{"formula": "amorphous Co₄₇Ga₁₃La₉Pb₃₁", "xc": "ML-r²SCAN", "remark": "a learned potential made the glass", "density [g/cm3]": 9.3}
{"formula": "amorphous La₀.₄₁Al₀.₄Ti₀.₁₉O₁.₅₉₅", "xc": "ML-r²SCAN+rVV10", "remark": "a learned potential made the glass", "density [g/cm3]": 4.8}
{"formula": "amorphous Si₀.₇Y₀.₃OxNy (N/(N+O) = 0.62)", "xc": "ML-r²SCAN+rVV10", "remark": "a learned potential made the glass", "density [g/cm3]": 3.7}
{"formula": "amorphous Se₃₆Si₃₀Te₃₄", "xc": "ML-r²SCAN+rVV10", "remark": "a learned potential made the glass", "density [g/cm3]": 3.9}
{"formula": "amorphous Lu61Ni39 oxynitride with 37% N", "xc": "ML-r²SCAN+rVV10", "remark": "a learned potential made the glass", "density [g/cm3]": 8.7}
{"formula": "amorphous Ta₁₈Zr₈₂", "xc": "ML-r²SCAN", "remark": "a learned potential made the glass", "density [g/cm3]": 8.0}
{"formula": "amorphous Mg38Al37Si25 oxide", "xc": "ML-r²SCAN+rVV10", "remark": "a learned potential made the glass", "density [g/cm3]": 2.9}
{"formula": "amorphous Cu₄₂Y₅₈", "xc": "ML-r²SCAN", "remark": "a learned potential made the glass", "density [g/cm3]": 5.5}
{"formula": "amorphous B₃₂Fe₅₇Ti₁₁", "xc": "ML-r²SCAN", "remark": "a learned potential made the glass", "density [g/cm3]": 6.7}
{"formula": "amorphous Ga40Al23Zn20W17 oxide", "xc": "ML-r²SCAN+rVV10", "remark": "a learned potential made the glass", "density [g/cm3]": 5.1}
{"formula": "amorphous LaOxNy (N/(N+O) = 0.4)", "xc": "ML-r²SCAN+rVV10", "remark": "a learned potential made the glass", "density [g/cm3]": 6.0}
{"formula": "amorphous Bi₄Se₃₀Te₆₆", "xc": "ML-r²SCAN+rVV10", "remark": "a learned potential made the glass", "density [g/cm3]": 5.5}
{"formula": "amorphous Y₀.₄₄Si₀.₃₇Al₀.₁₉OxNy (N/(N+O) = 0.5)", "xc": "ML-r²SCAN+rVV10", "remark": "a learned potential made the glass", "density [g/cm3]": 4.1}
{"formula": "amorphous S₆₁Sn₃₉", "xc": "ML-r²SCAN+rVV10", "remark": "a learned potential made the glass", "density [g/cm3]": 4.2}
{"formula": "amorphous Zn71Sn22Mg7 oxide", "xc": "ML-r²SCAN+rVV10", "remark": "a learned potential made the glass", "density [g/cm3]": 5.8}
{"formula": "amorphous Ba₀.₅₈Zn₀.₄₂O", "xc": "ML-r²SCAN+rVV10", "remark": "a learned potential made the glass", "density [g/cm3]": 5.6}
{"formula": "amorphous Si₀.₄₂Y₀.₃₇Ga₀.₂₁O₁.₇₁", "xc": "ML-r²SCAN+rVV10", "remark": "a learned potential made the glass", "density [g/cm3]": 4.0}
{"formula": "amorphous Zr₀.₇₈Bi₀.₂₂O₁.₈₉", "xc": "ML-r²SCAN+rVV10", "remark": "a learned potential made the glass", "density [g/cm3]": 6.3}
{"formula": "amorphous Si₀.₆₄Al₀.₃₆OxNy (N/(N+O) = 0.06)", "xc": "ML-r²SCAN+rVV10", "remark": "a learned potential made the glass", "density [g/cm3]": 2.5}
{"formula": "amorphous Bi58La24Nb18 oxide", "xc": "ML-r²SCAN+rVV10", "remark": "a learned potential made the glass", "density [g/cm3]": 7.2}
{"formula": "amorphous Hf₀.₇₄La₀.₂₆OxNy (N/(N+O) = 0.31)", "xc": "ML-r²SCAN+rVV10", "remark": "a learned potential made the glass", "density [g/cm3]": 8.8}
{"formula": "amorphous B₃₆Co₄₉Si₁₅", "xc": "ML-r²SCAN", "remark": "a learned potential made the glass", "density [g/cm3]": 6.9}
{"formula": "amorphous Al₀.₆₃Mg₀.₃₃Ti₀.₀₄O₁.₃₅₅", "xc": "ML-r²SCAN+rVV10", "remark": "a learned potential made the glass", "density [g/cm3]": 3.1}
{"formula": "amorphous Si₀.₉B₀.₁OxNy (N/(N+O) = 0.19)", "xc": "ML-r²SCAN+rVV10", "remark": "a learned potential made the glass", "density [g/cm3]": 2.3}
{"formula": "amorphous Sc74P18B8 oxide", "xc": "ML-r²SCAN+rVV10", "remark": "a learned potential made the glass", "density [g/cm3]": 3.5}
{"formula": "amorphous Hf78Ta13Nb9 oxide", "xc": "ML-r²SCAN+rVV10", "remark": "a learned potential made the glass", "density [g/cm3]": 8.8}
{"formula": "amorphous Ta₀.₅₁Ti₀.₃Ge₀.₁₃Nb₀.₀₆O₂.₂₈₅", "xc": "ML-r²SCAN+rVV10", "remark": "a learned potential made the glass", "density [g/cm3]": 6.0}
{"formula": "amorphous Al₀.₉₃Sn₀.₀₇O₁.₅₃₅", "xc": "ML-r²SCAN+rVV10", "remark": "a learned potential made the glass", "density [g/cm3]": 3.6}
{"formula": "amorphous Sb₆₆Te₃₄", "xc": "ML-r²SCAN+rVV10", "remark": "a learned potential made the glass", "density [g/cm3]": 6.1}
{"formula": "amorphous Bi₂₃Ge₆₀In₁₇", "xc": "ML-r²SCAN+rVV10", "remark": "a learned potential made the glass", "density [g/cm3]": 6.7}
{"formula": "amorphous Zn₀.₃₆La₀.₂₈B₀.₂₁Si₀.₁₅O₁.₃₉₅", "xc": "ML-r²SCAN+rVV10", "remark": "a learned potential made the glass", "density [g/cm3]": 4.9}
{"formula": "amorphous Si67Al19Zr14 oxide", "xc": "ML-r²SCAN+rVV10", "remark": "a learned potential made the glass", "density [g/cm3]": 2.7}